# Approximate values from a learned model for real and hypothetical materials (not calculations)

With ML-r2SCAN+U, we obtain for AlIrO4 in Cmmm a predicted band gap of 0.08 eV.